Estimated by a model fitted to DFT

crystal, functional, remark, work of separation [J/m²]
Pm-3m MgAu(100) on C2/m Sr2Ru3O10(100), surrogate r²SCAN+rVV10, -, 3.3
CaS(100) with a ZnGa2Se4(001) overlayer, surrogate r²SCAN+rVV10, -, 0.84
P6/mmm BaAg5(11-21) on P21/c TaON(100), surrogate r²SCAN+rVV10, this method failed a lab check: work of separation, 1.13
Hf3Ge2(111) with a ScPt3(100) overlayer, surrogate r²SCAN+rVV10, -, 4.64
CdP2(010) with a Ni3Sn4(100) overlayer, surrogate r²SCAN+rVV10, this method failed a lab check: work of separation, 1.42
CuBr(111)A with a hexagonal YSi2(10-11) overlayer, surrogate r²SCAN+rVV10, this method failed a lab check: work of separation, 0.95
TmTl(111) with a LaPt2(111) overlayer, surrogate r²SCAN+rVV10, -, 2.94
HgPo(100) with an ErMg(111) overlayer, surrogate r²SCAN+rVV10, -, 2.75
Pt(100) with a Fe3O4(100) overlayer, surrogate r²SCAN+rVV10, -, 3.08
P63/mmc NiSb(10-11) on Fm-3m Rh(111), surrogate r²SCAN+rVV10, -, 3.08
Nb3Si2(100) with a ScNi2(100) overlayer, surrogate r²SCAN+rVV10, -, 4.52
Pnma Ir3Si4(100) on P4/nmm SmSF(001), surrogate r²SCAN+rVV10, this method failed a lab check: work of separation, 1.27